Estimates, from a fitted model

For each compound: ML-estimated bulk modulus B [GPa]; ML-estimated point of fusion [K]; ML-estimated thermal conductivity [W/(m K)]; ML-estimated heat of formation [eV/atom]
Rb1.94Cs0.06TeCl4: 12.3, 672, 0.478, -1.53
CeNi8: 160, 1546, 25.7, -0.22
ScOs2.15Si1.85: 218, 2309, 11.6, -0.70
OsC0.9702O0.0098: 366, 2379, 52, 0.10
SeMg2Bi2: 40.8, 955, 2.12, -0.55
Cs0.83Fe1.72Te0.75Se1.25: 22.8, 1207, 1.11, -0.66
CaO2: 109, 1671, 5.5, -2.26
CoSe6 (Pm-3m): 25.9, 680, 1.73, -0.13
Hf0.69Zr0.31: 103, 2154, 22.4, -0.06
InH6CN: 12.3, 428, 2.12, -0.09
Ce0.5Eu0.5FeO3 (Pnma): 163, 1940, 3.82, -2.76
MgH: 43.4, 869, 71, -0.12
BiCrSO6: 80, 1337, 2.29, -1.70
In0.8Pb0.2: 38.0, 400, 36.8, -0.04
OsC2 (Pnnm): 378, 2241, 69, 0.23
B4GdNb: 215, 2750, 38.8, -0.79